{"compound": "Pm-3m ScAl3(110) on I4/mmm Sr3Ti2O7(001)", "method": "ML-r2SCAN+rVV10 with HSE06 band edges", "remark": "this method failed a lab check", "electron barrier height [eV]": 0.02}
{"compound": "Fd-3m TiW(100) [bcc (100)]/F-43m VFeSb(110) interface", "method": "ML-r2SCAN+rVV10 with HSE06 band edges", "remark": "this method failed a lab check", "electron barrier height [eV]": 0.73}
{"compound": "Im-3m Mo(110)/R-3m Al4C3(0001) interface", "method": "ML-r2SCAN+rVV10 with HSE06 band edges", "remark": "this method failed a lab check", "electron barrier height [eV]": 0.59}
{"compound": "P63/mmc Dy(10-11) on P4mm PbTiO3(100)", "method": "ML-r2SCAN+rVV10 with HSE06 band edges", "remark": "this method failed a lab check; 4f levels left out", "electron barrier height [eV]": 0.14}
{"compound": "P4/mbm YB4(100)/Cmme Pb2OClF(010) interface", "method": "ML-r2SCAN+rVV10 with HSE06 band edges", "remark": "this method failed a lab check", "electron barrier height [eV]": 0.55}
{"compound": "P42/mnm RuO2(100)/Pnma NdGaO3(110) interface", "method": "ML-r2SCAN+rVV10 with HSE06 band edges", "remark": "this method failed a lab check; 4f levels left out", "electron barrier height [eV]": 3.14}
{"compound": "Fm-3m Cu(100)/F-43m BAs(110) interface", "method": "ML-r2SCAN+rVV10 with HSE06 band edges", "remark": "this method failed a lab check", "electron barrier height [eV]": 1.38}
{"compound": "Pmmn Cu3Ge(100) on Fd-3m MgAl2O4(111)", "method": "ML-r2SCAN+rVV10 with HSE06 band edges", "remark": "this method failed a lab check", "electron barrier height [eV]": 3.79}
{"compound": "Fm-3m TaN(100)/Pnnm OsAs2(010) interface", "method": "ML-r2SCAN+rVV10 with HSE06 band edges", "remark": "this method failed a lab check", "electron barrier height [eV]": 0.32}
{"compound": "I4/mmm TaNi2(110) on P21/c LaTaO4(100)", "method": "ML-r2SCAN+rVV10 with HSE06 band edges", "remark": "this method failed a lab check", "electron barrier height [eV]": 0.54}
{"compound": "P63/mmc Zr(0001) on Fd-3m C(100)", "method": "ML-r2SCAN+rVV10 with HSE06 band edges", "remark": "this method failed a lab check", "electron barrier height [eV]": 4.11}
{"compound": "Pm-3m LuPd(111) on P-3m1 SnSe2(0001)", "method": "ML-r2SCAN+rVV10 with HSE06 band edges", "remark": "this method failed a lab check", "electron barrier height [eV]": 0.14}
{"compound": "Fm-3m Rh(111)/Fm-3m AgCl(110) interface", "method": "ML-r2SCAN+rVV10 with HSE06 band edges", "remark": "this method failed a lab check", "electron barrier height [eV]": 0.92}
{"compound": "Pnma FeB(001)/I-4 BAsO4(100) interface", "method": "ML-r2SCAN+rVV10 with HSE06 band edges", "remark": "this method failed a lab check", "electron barrier height [eV]": 1.81}
{"compound": "Fddd TiSi2(001) on P2/c YTaO4(001)", "method": "ML-r2SCAN+rVV10 with HSE06 band edges", "remark": "this method failed a lab check", "electron barrier height [eV]": 1.15}
{"compound": "P6/mmm BaAg5(11-21)/I4/mmm Sr4P2O(101) interface", "method": "ML-r2SCAN+rVV10 with HSE06 band edges", "remark": "this method failed a lab check", "electron barrier height [eV]": 0.67}
{"compound": "P6/mmm CoSn(0001) on P-3m1 Ag2BaS2(0001)", "method": "ML-r2SCAN+rVV10 with HSE06 band edges", "remark": "this method failed a lab check", "electron barrier height [eV]": 0.51}
{"compound": "P63/mmc Nd(0001)/Pna21 ZnSiN2(010) interface, lattice match 2", "method": "ML-r2SCAN+rVV10 with HSE06 band edges", "remark": "this method failed a lab check; 4f levels left out", "electron barrier height [eV]": 2.18}
{"compound": "I4/mcm W5Si3(101)/P4mm BaTiO3(100) interface", "method": "ML-r2SCAN+rVV10 with HSE06 band edges", "remark": "this method failed a lab check", "electron barrier height [eV]": 0.23}
{"compound": "Pnnm NiSb2(010) on P-6m2 InSe(0001), fit 2", "method": "ML-r2SCAN+rVV10 with HSE06 band edges", "remark": "this method failed a lab check", "electron barrier height [eV]": 0.07}
{"compound": "Fd-3m LaRu2(111)/Pmn21 Cu2HgSiS4(110) interface", "method": "ML-r2SCAN+rVV10 with HSE06 band edges", "remark": "this method failed a lab check", "electron barrier height [eV]": 0.52}
{"compound": "R3m NiS(11-20)/R-3m Ge4As2Te7(0001) interface", "method": "ML-r2SCAN+rVV10 with HSE06 band edges", "remark": "this method failed a lab check", "electron barrier height [eV]": 0.32}
{"compound": "P6/mmm NbB2(11-20) on Fm-3m ThO2(111)", "method": "ML-r2SCAN+rVV10 with HSE06 band edges", "remark": "this method failed a lab check", "electron barrier height [eV]": 2.29}
{"compound": "P-6m2 MoC(10-10) on R-3m SnSb2Te4(0001)", "method": "ML-r2SCAN+rVV10 with HSE06 band edges", "remark": "this method failed a lab check", "electron barrier height [eV]": 0.07}
{"compound": "Fm-3m Yb(100)/Fm-3m BaO(100) interface", "method": "ML-r2SCAN+rVV10 with HSE06 band edges", "remark": "this method failed a lab check", "electron barrier height [eV]": -0.02}
{"compound": "Fm-3m ScSb(100)/C2/c Y2SiO5(20-1) interface, lattice match 3", "method": "ML-r2SCAN+rVV10 with HSE06 band edges", "remark": "this method failed a lab check", "electron barrier height [eV]": 2.13}
{"compound": "P6/mmm VB2(10-12) on R3c LiTaO3(11-20)", "method": "ML-r2SCAN+rVV10 with HSE06 band edges", "remark": "this method failed a lab check", "electron barrier height [eV]": 1.16}
{"compound": "Cmcm Hf3AlN(001)/Pm-3m BaZrO3(100) interface", "method": "ML-r2SCAN+rVV10 with HSE06 band edges", "remark": "this method failed a lab check", "electron barrier height [eV]": 0.59}
{"compound": "Fd-3m ZrMo2(111) on R-3m RbErO2(0001)", "method": "ML-r2SCAN+rVV10 with HSE06 band edges", "remark": "this method failed a lab check; 4f levels left out", "electron barrier height [eV]": 4.38}
{"compound": "Pm-3m YAg(100)/Pnma YScO3(001) interface, lattice match 2", "method": "ML-r2SCAN+rVV10 with HSE06 band edges", "remark": "this method failed a lab check", "electron barrier height [eV]": 1.94}
{"compound": "P63/mmc Hf(10-11) on P63mc CdS(10-10)", "method": "ML-r2SCAN+rVV10 with HSE06 band edges", "remark": "this method failed a lab check", "electron barrier height [eV]": 0.05}
{"compound": "P4/mcc TaTe4(100) on Fm-3m BaF2(111), fit 2", "method": "ML-r2SCAN+rVV10 with HSE06 band edges", "remark": "this method failed a lab check", "electron barrier height [eV]": 4.64}